Estimated by a model fitted to DFT

{"formula": "monoclinic HfO2", "sg": "P21/c", "case": "Cu_i-Na_i complex", "xc": "ML-HSE06", "remark": "shallow levels aren't counted", "position of the -1/-2 level above the VBM [eV]": 5.67}
{"formula": "w-AlN", "case": "Ta on the Al sublattice with Zn on the Al sublattice as its nearest neighbour", "xc": "surrogate HSE06", "remark": "shallow levels aren't counted", "thermodynamic +1/0 level above the valence band [eV]": 4.08}